Machine-learning estimates, not calculations

LaSeF (10$\bar{1}$0) on a RbI (100) substrate
functional: estimated r2SCAN+rVV10
work of separation W$_{sep}$: 0.22 J m-2

Ca$_2$GeO$_4$ (100) on a MgTiO$_3$ (01$\bar{1}$2) substrate
functional: estimated r2SCAN+rVV10
work of separation W$_{sep}$: 0.83 J m-2

P4/mmm CuAu(110) on P63mc CdS(10-10)
functional: estimated r2SCAN+rVV10
remark: this method failed a lab check: work of separation
work of separation W$_{sep}$: 1.19 J m-2

RuS$_2$ (100) on a SiSe$_2$ (110) substrate
functional: estimated r2SCAN+rVV10
work of separation W$_{sep}$: 0.69 J m-2

YB$_4$ (001) on a K$_3$As (0001) substrate
functional: estimated r2SCAN+rVV10
remark: this method failed a lab check: work of separation
work of separation W$_{sep}$: 2.16 J m-2

I41/amd MoB(001) on P6/mmm AlB2(10-11)
functional: estimated r2SCAN+rVV10
work of separation W$_{sep}$: 2.99 J m-2

Ag$_3$Sn (100) on a ZnCr$_2$O$_4$ (111) substrate
functional: estimated r2SCAN+rVV10
remark: this method failed a lab check: work of separation
work of separation W$_{sep}$: 1.26 J m-2

LiPd (0001) on a Mo$_2$C (111) substrate
functional: estimated r2SCAN+rVV10
work of separation W$_{sep}$: 3.24 J m-2

Y$_2$BiO$_2$ (001) on a TlBr (110) substrate
functional: estimated r2SCAN+rVV10
remark: this method failed a lab check: work of separation
work of separation W$_{sep}$: 1.43 J m-2

Ni$_3$C (01$\bar{1}$2) on a NbGa$_3$ (101) substrate
functional: estimated r2SCAN+rVV10
work of separation W$_{sep}$: 4.07 J m-2

Ni(111) on GeO2(0001) (quartz structure)
functional: estimated r2SCAN+rVV10
remark: this method failed a lab check: a work of adhesion's change between two substrates
work of separation W$_{sep}$: 0.48 J m-2

Nb$_4$AlC$_3$ (0001) on a ScNi$_2$ (111) substrate
functional: estimated r2SCAN+rVV10
work of separation W$_{sep}$: 4.55 J m-2